Estimates for ideal, clean interfaces

Calculations on P6/mmm TaB2(10-11) on Fd-3m LiGa(111) with surrogate r2SCAN+rVV10 yield a work of separation of 1.55 J/m².
With surrogate r2SCAN+rVV10, we obtain for the Rh(001)/LiCl(110) interface (remark: this method failed a lab check: a work of adhesion's change between two substrates) a work of separation of 0.77 J/m².
Calculations on Pm-3m LaZn(110) on P-62m Pd2Si(11-21) with surrogate r2SCAN+rVV10 yield a work of separation of 2.55 J/m².
Calculations on Al(110) on top of MgCu2(110) with surrogate r2SCAN+rVV10 yield a work of separation of 3.12 J/m².
Calculations on LaCu2(0001) on top of BaAgP(11-20) with surrogate r2SCAN+rVV10 (remark: this method failed a lab check: work of separation) yield a work of separation of 1.89 J/m².
With surrogate r2SCAN+rVV10, we obtain for I-4 Cu2ZnGeTe4(001) on Pnma SrZrO3(101) a work of separation of 1.19 J/m².
Calculations on the Al(001)/Sn-terminated Zr2SnC(0001) interface with surrogate r2SCAN+rVV10 (remark: this method has passed no lab check, and failed one on pairs that react) yield a work of separation of 2 J/m².
With surrogate r2SCAN+rVV10, we obtain for LaNbO4(010) on top of HfGeTe4(010) a work of separation of 0.28 J/m².
With surrogate r2SCAN+rVV10, we obtain for Ni3N(10-11) on top of InTe(111) a work of separation of 2.47 J/m².
With surrogate r2SCAN+rVV10, we obtain for Cu(100) on top of monoclinic BiVO4(11-1) (remark: this method failed a lab check: work of separation) a work of separation of 0.99 J/m².
Calculations on Cu(110) on top of Bi4Te3(10-11) with surrogate r2SCAN+rVV10 (remark: this method failed a lab check: work of separation) yield a work of separation of 1.74 J/m².
With surrogate r2SCAN+rVV10, we obtain for PdTe2(0001) on top of ThCl4(101) (remark: this method failed a lab check: work of separation) a work of separation of 0.19 J/m².